# Machine-learning estimates for possibly hypothetical materials

[ML-r2SCAN with HSE06 band edges] Sc5Sn3/BeTe (110) interface (remark: this method failed a lab check): φBn = 1.24 eV
[ML-r2SCAN] NH4PCa3 (P-4m2): estimated band-gap energy = 1.71 eV